A fitted model's guesses for possibly hypothetical materials (not calculations)

A lithium dopant on a magnesium site in hexagonal Pd3MgMn2O9 (P6_3/mmc, hexagonal) (under the most favorable growth conditions for the defect) was studied in ML-r2SCAN with HSE06 band edges (remark: further charges may be stable), where its formation energy with Fermi level in mid gap equals 0.52 eV.
Within ML-r2SCAN with HSE06 band edges, N on O's site in Li2W2O7 (P-1) (in the growth that favours it most) (remark: further charges may be stable) is found to have a formation energy with Fermi level in mid gap of 3.09 eV.
Within an ML model of the study of a defect (r2SCAN+rVV10, against HSE06's band edges), an antimony dopant on a tellurium site in orthorhombic NaLiTe (Pnma, orthorhombic) (remark: further charges may be stable) is found to have a defect's formation energy in mid-gap, under the growth that favours it of 0.40 eV.
A nitrogen dopant on a tellurium site in tetragonal Ag2InAlTe4 (I-4, tetragonal) (under the most favorable growth conditions for the defect) was studied in ML-r2SCAN+rVV10 with HSE06 band edges (remark: further charges may be stable), where its formation energy with Fermi level in mid gap equals 3.37 eV.
Within ML-r2SCAN with HSE06 band edges, a cesium vacancy in orthorhombic CsNbS3 (Pnma, orthorhombic) (under the most favorable growth conditions for the defect) (remark: further charges may be stable) is found to have a formation energy with Fermi level in mid gap of 0.88 eV.
A lithium interstitial defect in monoclinic BaGa2W2I15N (P2_1/c, monoclinic) was studied in an ML model of the study of a defect (r2SCAN+rVV10, against HSE06's band edges, with one trapped carrier's self-interaction removed) (remark: further charges may be stable), where its defect's formation energy in mid-gap, under the growth that favours it equals 0.07 eV.
Within ML-r2SCAN+rVV10 with HSE06 band edges, N on S's site in CsNdS2 (R-3m) (in the growth that favours it most) (remark: further charges may be stable) is found to have a formation energy with Fermi level in mid gap of 1.90 eV.
An aluminum dopant on a magnesium site in hexagonal RbMgF3 (P6_3/mmc, hexagonal) (under the most favorable growth conditions for the defect) was studied in ML-r2SCAN with HSE06 band edges (remark: further charges may be stable), where its formation energy with Fermi level in mid gap equals -1.61 eV.
An antimony-on-thallium antisite defect in monoclinic TlSbSe3 (P2_1/m, monoclinic) (under the most favorable growth conditions for the defect) was studied in ML-r2SCAN+rVV10 with HSE06 band edges (remark: further charges may be stable), where its formation energy with Fermi level in mid gap equals 0.18 eV.
A hydrogen interstitial defect in orthorhombic Mg2SbN3 (Cmc2_1, orthorhombic) (under the most favorable growth conditions for the defect) was studied in ML-r2SCAN with HSE06 band edges (remark: further charges may be stable), where its formation energy with Fermi level in mid gap equals 0.44 eV.
Within ML-r2SCAN with HSE06 band edges, a selenium vacancy in monoclinic Ba5Te6SeS3 (C2/m, monoclinic) (under the most favorable growth conditions for the defect) (remark: further charges may be stable) is found to have a formation energy with Fermi level in mid gap of 0.68 eV.
Within ML-r2SCAN+rVV10 with HSE06 band edges, an arsenic self-interstitial in orthorhombic BaSrCdAs2 (Cmc2_1, orthorhombic) (under the most favorable growth conditions for the defect) (remark: further charges may be stable) is found to have a formation energy with Fermi level in mid gap of 1.72 eV.